ML estimates for materials that may not exist (not first-principles results)

When the (110) surface of tetragonal AlNb<sub>5</sub>As<sub>2</sub> (I4/mcm) is calculated with ML-r²SCAN, the work function Φ is 4.06 eV. When the (001) surface of Rb2TlUTe4 (P2/m) is calculated with ML-r2SCAN+rVV10, the work function Φ is 2.87 eV. We ran ML-r2SCAN+rVV10 with HSE06 band edges on rhombohedral CuAlO<sub>2</sub>(01-12) covered by cubic Ag(110) (remark: this method failed a lab check) and found that its Schottky barrier to the conduction band is 1.33 eV. When Hf4Ta2Ir9Rh9 (R3m) is calculated with ML-r²SCAN, the modulus of rigidity (G) is 148 GPa.